## Ba6HoSc(BO3)6 (space group R-3), at 300 K
ML-r²SCAN results
median relaxation time of heat-carrying phonons: 9.2 ps

## Pr3Si2O7I3 (space group P21, no. 4), evaluated at temperature T = 300 K
ML-r²SCAN results
median relaxation time of heat-carrying phonons: 9.0 ps

## C38H32O4Si4 (space group P-1, no. 2), evaluated at temperature T = 300 K
ML-r²SCAN results
median relaxation time of heat-carrying phonons: 5.8 ps

## SnP2O6F2 (space group P-3), at 300 K
ML-r2SCAN+rVV10 results
median relaxation time of heat-carrying phonons: 9.6 ps

## Sr5SeS4 (space group C2/m, no. 12), evaluated at temperature T = 300 K
ML-r²SCAN results
median relaxation time of heat-carrying phonons: 17.5 ps

## La4O4Se3 (space group C2), at 300 K
ML-r²SCAN results
median relaxation time of heat-carrying phonons: 10.0 ps

## Ba2LiSbO6 (space group I4/m, no. 87), evaluated at temperature T = 300 K
ML-r²SCAN results
median relaxation time of heat-carrying phonons: 3.76 ps

## BaGe2P2 (space group P42mc), at 300 K
ML-r2SCAN+rVV10 results
median relaxation time of heat-carrying phonons: 26.9 ps

## FeCrLaO6 (space group P-31c), at 300 K
ML-r2SCAN+U results
median relaxation time of heat-carrying phonons: 3.22 ps

## CaGeSe2 (space group Pmc21, no. 26), evaluated at temperature T = 300 K
ML-r2SCAN+rVV10 results
median relaxation time of heat-carrying phonons: 4.5 ps

## BaMgB2O5 (space group R-3, no. 148), evaluated at temperature T = 300 K
ML-r²SCAN results
median relaxation time of heat-carrying phonons: 6.4 ps

## EuB2O4 (space group Pbcn, no. 60), evaluated at temperature T = 300 K
ML-r²SCAN results
median relaxation time of heat-carrying phonons: 1.66 ps

## Si3(BO3)4 (space group I-43d, no. 220), evaluated at temperature T = 300 K
ML-r²SCAN results
median relaxation time of heat-carrying phonons: 1.31 ps

## SrGe(AlO3)2 (space group R-3, no. 148), evaluated at temperature T = 300 K
ML-r²SCAN results
median relaxation time of heat-carrying phonons: 9.0 ps

## FeBi2Sb2O7 (space group P-1, no. 2), evaluated at temperature T = 300 K
ML-r2SCAN+U results
median relaxation time of heat-carrying phonons: 9.0 ps

## scandium telluride Sc2Te3 (space group C2/m, no. 12), evaluated at temperature T = 300 K
ML-r2SCAN+rVV10 results
median relaxation time of heat-carrying phonons: 21.2 ps